{"compound": "a-S8Sb31Se61", "method": "ML-r²SCAN+rVV10", "remark": "a learned potential made the glass", "dens. [g/cc]": 4.95}
{"compound": "iron(III) arsenate (FeAsO4)", "space_group": "Pbcn", "system": "(001) surface plane", "method": "ML-RPBE", "ΔE_N (RPBE) [eV]": 2.72}